{"formula": "BaP₁₀", "sg": "Cmc2₁", "case": "sulfur replacing phosphorus", "xc": "ML-r2SCAN with HSE06 band edges", "remark": "further charges may be stable", "(0/-1) defect level above the top of the valence band [eV]": 1.4}
{"formula": "Cu₆Zn₃Sn₃Se₄S₈", "sg": "Cm", "case": "chromium replacing tin", "xc": "ML-r2SCAN with HSE06 band edges", "remark": "further charges may be stable", "(0/-1) defect level above the top of the valence band [eV]": 0.7}
{"formula": "Ba₃Sr₃La₂H₁₈", "sg": "Immm", "case": "copper interstitial defect", "xc": "ML-HSE", "remark": "further charges may be stable", "(0/-1) defect level above the top of the valence band [eV]": 2.8}
{"formula": "CsPd₂S₄", "sg": "P2₁/m", "case": "bromine replacing sulfur", "xc": "ML-r2SCAN with HSE06 band edges", "remark": "further charges may be stable", "(0/-1) defect level above the top of the valence band [eV]": 1.2}